Estimates from a network trained on simulations for possibly hypothetical materials

We ran ML-DFT (r2SCAN) on ZrNbO4F (Cc) and found that its me* is 1.54 m0.

When Ce₂NpGe₁₅Se₁₂O₉ (P1, No. 1) is calculated with ML-DFT (r2SCAN), the me* is 23.0 m0.

When Ti₂VInNi₃O₁₀ (P2, No. 3) is calculated with ML-r2SCAN+U, the me* is 7.7 m0.

We ran ML-DFT (r2SCAN) on GaSi₄V₂₀S₄₀ (I4̄, No. 82) and found that its me* is 4.6 m0.

When Cu₂CdTiS₄ (P4̄2m, No. 111) is calculated with ML-HSE06 with spin-orbit coupling where it matters, over all directions, the me* is 1.38 m0.

When BaIrCl₆ (C2/c, No. 15) is calculated with ML-r2SCAN+rVV10, the me* is 13.8 m0.

When NaIn₃I₈ (C2/m, No. 12) is calculated with ML-r2SCAN+rVV10, the me* is 0.86 m0.

We ran ML-r2SCAN+rVV10 on Ba11Al2Sb2As6 (P1) and found that its me* is 1.22 m0.